Sb(0001) on a LaAlO3(10−10) substrate
functional: ML-r2SCAN+rVV10
remark: this method failed a lab check
ideal work of separation: 0.34 J m⁻²

a-Sr0.73Ta0.27O1.41
functional: ML-r2SCAN meta-GGA
remark: a learned potential made the glass
static relative permittivity: 14.0

Ag4Rb2S3 (C2/m), chlorine replacing sulfur (ClS)
functional: ML-DD-RSH-CAM
remark: further charges may be stable
donor level (+1/0) above Ev: 1.28 eV

RaSeSi3SrTe7 (R-3m)
functional: ML-r2SCAN and r2SCAN+rVV10
total (electronic + ionic) dielectric constant: 11.7

O2Pb (I4_1/amd), (101) slab, from the bulk band edges
functional: ML-HSE06 hybrid DFT
valence band maximum below the vacuum level: 8.28 eV

Bi2ORa2Sr2 (I4/mmm)
functional: ML-r2SCAN and r2SCAN+rVV10
electronic contribution to the dielectric constant: 8.6

MoO6Sb2 (Aea2), (010) slab
functional: ML-r2SCAN meta-GGA
r²SCAN adsorption energy of S: 0.74 eV

AgAu3La4Pd4Y4 (Amm2)
functional: ML-r2SCAN meta-GGA
predicted energy gap: 0.00 eV

Nd3O6Ta (Ibca)
functional: ML-r2SCAN meta-GGA
modulus of rigidity (G): 55 GPa

CuAlO2 (R-3m), interstitial H
functional: ML-DD-RSH-CAM
remark: further charges may be stable
donor level (+1/0) above Ev: 1.12 eV

AgBGeS4 (I-4), Ge vacancy, in the growth that favours it most
functional: ML-r2SCAN with HSE06 band edges
remark: further charges may be stable
E_form (EF at midgap): 1.92 eV

ZnO/In0.0625Al0.6875Ga0.25N on GaN(0001)
functional: ML-HSE06 + spin-orbit coupling
remark: this method failed a lab check
valence band offset (ZnO relative to In0.0625Al0.6875Ga0.25N): 0.47 eV

Ba2HoMn3O7 (Pmmm)
functional: ML-r2SCAN, quasi-harmonic to first order
αV/3 at 300 K (r2SCAN): 12.5 10⁻⁶/K

a-Bi0.57Ca0.43O1.28
functional: ML-r2SCAN+rVV10
remark: a learned potential made the glass
formation energy E_f: -1.97 eV per atom

La2SiO5(010)/TbNiSb(100) interface
functional: ML-r2SCAN+rVV10 with HSE06 band edges
remark: 4f levels left out
valence band offset (La2SiO5 relative to TbNiSb): -4.11 eV

Mg5Si2Sr (Immm), (010) slab
functional: an ML model of the study of adsorption in HSE06+D4 (starting from r2SCAN's structures)
E_ads(O) from HSE06+D4: -2.00 eV